Estimated by a model fitted to DFT

compound & method & remark & result \\
\hline
Rh(001) on ZrN(110) (rock salt structure) & surrogate r2SCAN+rVV10 & this method has passed no lab check, and failed one on pairs that react & reversible work per unit area to separate the interface into two free surfaces 4.58 J/m² \\
indium(110) with a pentavanadium trisilicide (100) overlayer & surrogate r2SCAN+rVV10 & - & work per unit area to separate the interface into two free surfaces 2.91 J/m² \\
yttrium dodecaboride (100) with a Ni$_{3}$Sn$_{4}$(100) overlayer & surrogate r2SCAN+rVV10 & - & work per unit area to separate the interface into two free surfaces 2.62 J/m² \\
P63/mcm Ta5N6(0001) on Pbcn W2C(010) & surrogate r2SCAN+rVV10 & - & work per unit area to separate the interface into two free surfaces 3.23 J/m² \\
V$_{3}$Sb(110) with a ScNi$_{2}$(100) overlayer & surrogate r2SCAN+rVV10 & - & work per unit area to separate the interface into two free surfaces 4.84 J/m² \\
cesium hexachloroplumbate(IV) (110) with a MgPd(100) overlayer & surrogate r2SCAN+rVV10 & this method failed a lab check: work of separation & work per unit area to separate the interface into two free surfaces 2.03 J/m² \\
beryllium oxide (0001)B with a cobalt distannide (110) overlayer & surrogate r2SCAN+rVV10 & this method failed a lab check: work of separation & work per unit area to separate the interface into two free surfaces 1.3 J/m² \\
I4/mmm Y2BiO2(103) on Fm-3m RbI(100) & surrogate r2SCAN+rVV10 & this method failed a lab check: work of separation & work per unit area to separate the interface into two free surfaces 0.3 J/m² \\
titanium cobalt antimonide (110) with a sodium telluride (110) overlayer & surrogate r2SCAN+rVV10 & - & work per unit area to separate the interface into two free surfaces 1.03 J/m² \\
nickel germanide (111) with a titanium(0001) overlayer & surrogate r2SCAN+rVV10 & this method has passed no lab check, and failed one on pairs that react & reversible work per unit area to separate the interface into two free surfaces 4.2 J/m² \\
zirconium carbide (100) with a tantalum nitride (11$\bar{2}$0) [P$\bar{6}$2m] overlayer & surrogate r2SCAN+rVV10 & - & work per unit area to separate the interface into two free surfaces 1.53 J/m² \\
Pm-3m YPt3(110) on I-43m Li3NbO4(110) & surrogate r2SCAN+rVV10 & this method failed a lab check: work of separation & work per unit area to separate the interface into two free surfaces 1.26 J/m² \\